Machine-learning estimates for known or invented materials (not calculations):

melt-quenched amorphous SiAlBOxNy (Si:Al:B = 75:16:9, O:N = 93:7) was studied in ML-r2SCAN (remark: a learned potential made the glass), where its DC dielectric constant equals 4.4. Within ML-r2SCAN, CdZn3S4 (space group I-42m) is found to have a high-frequency relative permittivity of 5.5. A (211) slab of V13Zn3Si6Ru5 (space group #127) was studied in ML-r2SCAN, where its work function φ equals 4.3 eV. Within ML-r2SCAN+rVV10, the (100) surface of Rb2SbSe3N (space group Pnma) is found to have an ionization potential of 4.5 eV.